Surrogate-model predictions

Within estimated HSE06 hybrid DFT, a pair made of the vanadium interstitial and a beryllium-for-silicon substitution in 4H-silicon carbide [P63mc] (remark: shallow levels aren't counted) is found to have an acceptor ionization energy (0/−) of 2.49 eV.

Within ML-predicted HSE06 hybrid DFT, a molybdenum–iodine defect pair (Mo_Hf–I_O) in HfO2 (hafnium oxide) [Pca21] is found to have an Eb for I_O^{•••} + Mo_Hf^{••} ⇌ (I_O–Mo_Hf)^{•••••} (isolated defects minus complex) of -0.75 eV.